Provenance: each value below was estimated by a machine-learned model emulating the named method, and none was calculated or measured. Some random noise has been added.

Here the total binding energy (energy released on assembling the neutral cluster from isolated neutral defects) for a cluster of one B and three Be substituted next to a vacancy in diamond cubic Si is given by ML-estimated DFT-HSE06 as 4.8 eV.
Within the ML-estimated DFT-r2SCAN approximation, the minimum segregation energy (interface minus semiconductor interior, at the most favourable site) for the chromium interstitial at the boundary between Si(111) and a film of TaB2 (remark: an idealized interface) takes the value -2.0 eV.
The ML-estimated DFT-HSE06 result for the incremental binding energy (separate cluster and interstitial minus the combined complex, all neutral) of diamond-cubic Ge (Fd-3m) containing the Ru_i defect attached to a monovacancy with two Ga substituted in its first shell is 3.7 eV.
The predicted incremental interstitial binding energy for a single boron interstitial attached to a vacancy decorated with one Ge on adjacent substitutional sites in diamond cubic silicon (Fd3̄m) (remark: all defects neutral), using ML-estimated DFT-HSE06, is 7.1 eV.
When a film of Cr(110) on TaN(10-10) (tungsten carbide type) with a sheet density of 1.3e15 fluorine atoms per cm² at the interface (remark: this method has passed no lab check, and failed one on pairs that react) is treated with ML-estimated r2SCAN+rVV10, the interfacial work of separation is 0.5 J/m².
The value we adopt for the ML-estimated DFT-HSE06 complex binding energy for neutral defects (energy cost of separating the pair) of the Nb$_{Mg}$-Y$_{Mg}$ associate in rock-salt MgO is 1.5 eV.
As for interstitial tungsten in the interfacial region of NiGe/Ge(001) (remark: an idealized interface), the segregation energy (negative when the best interface site is more stable than a site inside the semiconductor) with ML-estimated DFT-r2SCAN comes out at -3.07 eV.
When the Ag(111)/rutile-type SnO2(100) interface with oxygen at 0.90 monolayer coverage (remark: not checked against measurements) is treated with ML-estimated DFT-r2SCAN, the relaxed film-substrate work of separation is 0.30 J/m².
For Pd(111) on C-terminated tungsten carbide-type WC(0001) with a sheet density of 1.3e15 carbon atoms per cm² between them (remark: this method has passed no lab check, and failed one on pairs that react), the work of adhesion (energy per area to part the interface into relaxed surfaces, leaving the impurity where the energy is lower) at the ML-estimated r2SCAN+rVV10 level of theory is 3.1 J/m².
Next is the Hf_i defect held at a monovacancy with four As substituted in its first shell in diamond cubic Si (Fd-3m, cubic) (remark: all defects neutral), where ML-estimated DFT-HSE06 puts the interstitial-to-cluster binding energy at 1.4 eV.
The predicted binding energy of the complex for neutral defects (energy cost of separating the pair) for the S–P complex (S(Se)–P(Zn)) in cubic ZnSe, using ML-estimated DFT-HSE06, is 0.5 eV.
The entry for interstitial Fe next to interstitial Hf in diamond-cubic Ge (Fd-3m) records the ML-estimated DFT-HSE06 pairing energy (positive = bound) for neutral pair from neutral constituents as 1.91 eV.
Within ML-estimated DFT-r2SCAN, the bulk-to-interface segregation energy for interstitial tantalum at the ScRh3/Si(110) interface (remark: an idealized interface) comes to -3.6 eV.
If ML-estimated DFT-HSE06 is used for the In_Ga–Ruᵢ complex in GaAs, the resulting binding energy (positive if they attract) (between neutral defects) is 0.42 eV.
This section concerns carbon substituting for Si at the buried interface of YH2-covered Si(001) (remark: an idealized interface), whose bulk-to-interface segregation energy in ML-estimated DFT-r2SCAN is -0.36 eV.
Within the ML-estimated DFT-r2SCAN approximation, the interfacial dopant segregation energy for an interface between Ti2Pd3 (relaxed from COD 1522188) and Si(001) containing an extra iron atom between lattice sites (remark: an idealized interface) takes the value -1.9 eV.
Within ML-estimated DFT-HSE06, the defect-pair binding energy (all species neutral, positive for attraction) for ruthenium substituting for Mo and cadmium at a site normally held by Mo on neighbouring sites in 1L MoSe2 comes to about 1.5 eV.
For a system consisting of the tin-on-Ge substitution at the interface that Ge(001) forms with Ag (remark: an idealized interface), the ML-estimated DFT-r2SCAN segregation energy is -0.5 eV.
